According to ML-r²SCAN, BaLaZn4 (space group R-3) has a room-temperature resistivity of 107 μΩ·cm.
At the ML-PBEsol level, Mg2ZnN (space group R3m) shows a room-temperature resistivity of 16 μΩ·cm.
At the ML-r²SCAN level, TiCo2GeP (space group I4mm) shows a room-temperature resistivity of 29 μΩ·cm.
At the ML-r²SCAN level, CaMgNi4 (space group F-43m) shows a room-temperature resistivity of 16 μΩ·cm.
According to ML-PBEsol, Nb35WN18 (space group Cm) has a room-temperature resistivity of 54 μΩ·cm.
According to ML-PBEsol, EuCuSb (space group P63/mmc) has a room-temperature resistivity of 32 μΩ·cm.
At the ML-r²SCAN level, PtInSn (space group P4/nmm) shows a room-temperature resistivity of 10 μΩ·cm.
At the ML-PBEsol + SOC level, AuB (space group Cmcm) shows a room-temperature resistivity of 19 μΩ·cm.